Learned estimates of DFT results:

[an ML model of a dielectric-dependent hybrid + SOC] SrTi0.75Ge0.25O3/KTa0.5Nb0.5O3 on SrTiO3(001) (remark: this method failed a lab check): electron barrier from the first layer into the second = -0.53 eV